Surrogate-model predictions

B atom at an interstitial site carrying total charge -3 in HfO2 (space group Pca21) (polar orthorhombic) was studied in estimated r2SCAN, where its energy barrier for diffusion (excluding formation) equals 1.32 eV.

Within surrogate r2SCAN, the Ga_Rh–V_Rh complex in fcc Rh is found to have a migration barrier of 1.73 eV.

Within ML-HSE06, vacancy-assisted Ni on C sites (with V_C), q = -2 in C (diamond-cubic) is found to have a migration enthalpy of 6.64 eV.

Within surrogate r2SCAN, S migration by the interstitial mechanism in GaAs (space group F-43m) (zinc-blende, charge +2) is found to have a diffusion barrier of 1.16 eV.

Within surrogate r2SCAN, Br_int with charge -1 in WSe2 (bulk 2H) is found to have a rate-limiting migration barrier of 1.12 eV.

Migration of interstitial Br in AlN (space group P63mc) (wurtzite, charge +3) was studied in surrogate HSE06, where its activation energy for migration equals 2 eV.

Within ML-estimated r2SCAN, Cr_int [+2] in Hf0.5Zr0.5O2 in hafnia's polar orthorhombic form, with Hf and Zr in alternate (001) planes is found to have a long-range migration barrier of 2.33 eV.

Within estimated r2SCAN, vacancy-assisted Nb on Ir sites (with V_Ir) in Ir (space group Fm-3m) (fcc) is found to have a diffusion barrier of 2.44 eV.